Approximate values from a learned model for materials that may not exist (not simulated directly)

| compound | theory | remark | result |
|---|---|---|---|
| ZnCdSe (Zn content 43.75%)/In0.3125Al0.6875As0.25Sb0.75 heterojunction, (001) orientation, at the in-plane lattice constant of GaSb | ML-HSE06+SOC | this method failed a lab check | valence-band offset (Zn0.4375Cd0.5625Se minus In0.3125Al0.6875As0.25Sb0.75) -1.0 eV |
| GaAs/HgZnSe (Hg content 6.25%) heterojunction, (001) orientation, at the in-plane lattice constant of AlAs0.25P0.75 | ML-HSE06+SOC | this method failed a lab check | valence-band offset (GaAs minus Hg0.0625Zn0.9375Se) 0.8 eV |
| InGaAs (In content 43.75%)/In0.5Al0.125Ga0.375As0.8125P0.1875 heterojunction, (001) orientation, at the in-plane lattice constant of GaAs | ML-HSE06+SOC | this method failed a lab check | valence-band offset (In0.4375Ga0.5625As minus In0.5Al0.125Ga0.375As0.8125P0.1875) 0.2 eV |
| ZnCdSe (Zn content 56.25%)/GaAs heterojunction, (110) orientation, at the in-plane lattice constant of MgSe | ML-HSE06+SOC | this method failed a lab check | valence-band offset (Zn0.5625Cd0.4375Se minus GaAs) -1.0 eV |